Machine-learning estimates, not calculations

Crystal  Method  Remark  Work of separation [J/m2]
VP (10-10) [P63/mmc] covered by HfRu (110) [Pm-3m]  ML-estimated r2SCAN+rVV10  -  3.52
PaAs (100) [Fm-3m] covered by ZrAl3 (001) [I4/mmm]  ML-estimated r2SCAN+rVV10  -  2.33
C (0001) [P63/mmc] covered by TmAu (111) [Pm-3m]  ML-estimated r2SCAN+rVV10  -  1.14
YGe3 (010) [Cmcm] covered by Mn2Au (110) [I4/mmm]  ML-estimated r2SCAN+rVV10  -  2.46
Zn (0001) [P63/mmc] covered by VRh3 (111) [Pm-3m]  ML-estimated r2SCAN+rVV10  -  3.65
R-3m MoB2(10-14) on Pmmn CrSBr(001)  ML-estimated r2SCAN+rVV10  this method failed a lab check: work of separation  0.41
Y (0001)/B-ended TaB2 (0001) interface  ML-estimated r2SCAN+rVV10  this method has passed no lab check, and failed one on pairs that react  4.33
Ir (111) [Fm-3m] covered by Cu2SnTe3 (101) [Imm2]  ML-estimated r2SCAN+rVV10  -  2.34